{"formula": "C2H5LiO2", "sg": "Pbca, no. 61", "xc": "ML-r2SCAN+rVV10", "electron effective mass [m₀]": 2.6}
{"formula": "Cs2Ni2Ge2SbAs6Se5", "sg": "P1, no. 1", "xc": "ML-r²SCAN", "electron effective mass [m₀]": 1.6}
{"formula": "RbGe", "sg": "P31, no. 144", "xc": "ML-r²SCAN", "electron effective mass [m₀]": 0.7}
{"formula": "Gd7Y2H7PtO12", "sg": "Cc", "xc": "ML-r²SCAN", "electron effective mass [m₀]": 5}
{"formula": "C6H15ClN2O4", "sg": "P21", "xc": "ML-r2SCAN+rVV10", "electron effective mass [m₀]": 5}
{"formula": "Cs3Ca2F7", "sg": "P4/mmm, no. 123", "xc": "ML-r2SCAN+rVV10, without spin-orbit coupling, over all directions", "electron effective mass [m₀]": 0.5}
{"formula": "Ga3BiSe8S", "sg": "P3", "xc": "ML-r²SCAN", "electron effective mass [m₀]": 0.5}
{"formula": "Li4Ag2HgOs2Cl16", "sg": "C2, no. 5", "xc": "ML-r2SCAN+rVV10", "electron effective mass [m₀]": 10}